Predictions of a model fitted to DFT for possibly hypothetical materials (not first-principles results)

ML-r2SCAN run on Au2 La6 Zn1 (Immm) finished: longitudinal sound velocity = 2.76 km/s
ML-r2SCAN run on In6 S8 Te6 Zn3 Zr1 (C2/m) finished: non-SOC r2SCAN band gap = 0.83 eV